A fitted model's guesses for real and hypothetical materials (not first-principles results).

Q: What does ML-r2SCAN give for a neutral V_Co center in Co3PdC (Pm-3m) (Co-rich)?
A: The formation energy E_f is 1.12 eV.

Q: What does an ML model of a learned potential give for amorphous Si12Sb7Se81?
A: The mass density is 3.96 g/cc.

Task: estimate the ML-HSE06 result for the (01-15) surface of EuSiF6 (R-3m) (from the bulk band edges).
Answer: VBM depth below vacuum 6.03 eV

Q: What does ML-HSE06 give for TeSe4 (Cc)?
A: The optical permittivity ε_opt is 9.6.

Q: What does ML-r²SCAN+rVV10 give for a Nb2CuPd4Pt(114) slab (I4mm)?
A: The surface energy γ is 2.24 J/m2.

Task: estimate the ML-r2SCAN result for Sc3Mn3Al7Si5 (P6_3/mmc).
Answer: bulk modulus B 129 GPa

Task: estimate the ML-r2SCAN result for ZrMg2MnN4 (Pmn21).
Answer: effective hole mass 2.84 mₑ

Q: What does ML-r2SCAN give for the (0001) surface of Hf2Zr5O4N4 (P63/mmc)?
A: The E_vac − E_F is 4.04 eV.

Q: What does ML-r²SCAN with HSE06 band edges give for Pt3Sn on top of ZnTe(001) (remark: this method failed a lab check)?
A: The Φ_Bn is 1.24 eV.

Task: estimate the ML-r2SCAN result for non-crystalline Co0.75Ba0.18Si0.07 (remark: a learned potential made the glass; the modulus is about 15% above a fully relaxed glass's).
Answer: tensile modulus 59 GPa

Task: estimate the ML-r2SCAN result for the (110) surface of Ba5Nb2Pb9S10O12 (I-4).
Answer: surface energy γ 0.37 J/m2

Q: What does ML-RPBE give for the (001) surface of SrCu2Ga2 (P4/nmm)?
A: The E_ads(H) from RPBE is -0.13 eV.

Task: estimate the ML-r²SCAN+rVV10 result for NaZn2(SO3)2(OH)·H2O (P-1).
Answer: CBM effective mass 2.40 mₑ

Q: What does ML-PBEsol give for an In2SiO5(131) slab (C2/c)?
A: The VBM depth below vacuum is 7.01 eV.

Task: estimate the ML-r²SCAN+rVV10 result for the single-layer GeSe/Cr(110) interface.
Answer: rigid work of separation 4.43 J/m2

Task: estimate the ML-r²SCAN+rVV10 result for the ZnCr2O4(111) (Fd-3m)/NiCl2(0001) (R-3m) interface (remark: this method failed a lab check).
Answer: work of separation W_sep 0.35 J/m2